Estimated by a model fitted to DFT

gallium monoarsenide (GaAs), Li–Te complex (Li_i–Te_As) | estimated HSE06 | binding energy for neutral defects (> 0 is attractive) -0.34 eV
alpha-quartz silicon(IV) oxide, S–Hf complex (S_O–Hf_Si) | ML-estimated HSE06 | binding energy for Hf_Si⁰ + S_O⁰ ⇌ (Hf_Si-S_O)⁰ (> 0 is attractive) 0.08 eV